Surrogate-model predictions for possibly hypothetical materials

ordered Ga1.75Al0.25Se5 [Cm, No. 8]
functional: ML-r2SCAN+rVV10
B0: 24.4 GPa